Approximate values from a learned model for possibly hypothetical materials.

With ML-DFT (r2SCAN), we obtain for Sc3InN4 [#194] a formation enthalpy of -1.5 eV atom⁻¹.
Calculations on Zr4FePtAs2 [#44] with ML-DFT (r2SCAN) yield a formation enthalpy of -0.9 eV atom⁻¹.
With ML-DFT (r2SCAN), we obtain for CoSi3 [#164] a formation enthalpy of -0.2 eV atom⁻¹.
With ML-DFT (r2SCAN), we obtain for Al4Ta5P [#38] a formation enthalpy of -0.4 eV atom⁻¹.